Machine-learning estimates, not calculations

compound; functional; remark; work of separation [J m-2]
Fd-3m C(111) on Pnma Ca2Sn(100); estimated r2SCAN+rVV10; -; 1.9
Fe4N(111) deposited on CaAl4O7(100); estimated r2SCAN+rVV10; this method failed a lab check: work of separation; 1.5
Zr3AlN(001) deposited on Cs2PtC2(10-10); estimated r2SCAN+rVV10; this method failed a lab check: work of separation; 1.2
I4/mcm Ni2B(110) on I-42m Cu2ZnGeS4(001); estimated r2SCAN+rVV10; this method failed a lab check: work of separation; 2
DyH2(110) deposited on HfSiO4(101); estimated r2SCAN+rVV10; this method failed a lab check: work of separation; 1.9
Sb(0001) deposited on Li(110); estimated r2SCAN+rVV10; -; 1.1
1T'-MoTe2(001) deposited on FeAl6(100); estimated r2SCAN+rVV10; -; 0.8
Pm-3m HfRu(110) on I4/mmm SrGa4(112); estimated r2SCAN+rVV10; -; 2.7
Nb(110)/NaTaO3(001) (orthorhombic perovskite type) stack; estimated r2SCAN+rVV10; this method failed a lab check: a work of adhesion's change between two substrates; 1.9
Li(100) deposited on LuIr2(110); estimated r2SCAN+rVV10; -; 2.8
Be(0001) deposited on Ba3P4(010); estimated r2SCAN+rVV10; this method failed a lab check: work of separation; 1.2
AlF3(10-11) deposited on ScPO4(110); estimated r2SCAN+rVV10; -; 1.4
Pnma PbBi2S4(001) on P4mm BaTiO3(110); estimated r2SCAN+rVV10; -; 0.8
Pm-3m LaZn(110) on P63/mmc YCuO2(10-10); estimated r2SCAN+rVV10; this method failed a lab check: work of separation; 1.3
CaTi2O4(010) deposited on WB2(0001); estimated r2SCAN+rVV10; -; 3.5
ZnAl2O4(111) deposited on ScAlN2(100) [wurtzite (11-20)]; estimated r2SCAN+rVV10; -; 3.1
LiZnP(110) deposited on CeO2(110); estimated r2SCAN+rVV10; -; 1.8
HoRh(100) deposited on RbCl(100); estimated r2SCAN+rVV10; this method failed a lab check: work of separation; 0.5
K(110) on O-ended PdCoO2(0001) (delafossite structure); estimated r2SCAN+rVV10; this method has passed no lab check, and failed one on pairs that react; 2.7
NaCl(100) deposited on Na2S(110); estimated r2SCAN+rVV10; -; 0.3
Pnma NiSi(001) on I-42m Zr3GeO8(001); estimated r2SCAN+rVV10; this method failed a lab check: work of separation; 2
LaOF(100) deposited on NaScO2(10-14); estimated r2SCAN+rVV10; -; 0.7
6H SiC(0001)A on P63/mmc MoTe2(0001); estimated r2SCAN+rVV10; -; 0.6
TaS3(10-2) deposited on NaF(100); estimated r2SCAN+rVV10; this method failed a lab check: work of separation; 0.2